Rough figures, taken from calculations and perturbed at random

- baddeleyite-type HfO2, fluorine atom at an interstitial site beside substitutional carbon on the oxygen sublattice: approximate HSE06 (remark: C_O–F_i(+3) can rearrange into a lower defect; C_O–F_i(+1) can rearrange into a lower defect; C_O–F_i can rearrange into a lower defect) location of ε(+3/+1) above the valence band edge 2.69 eV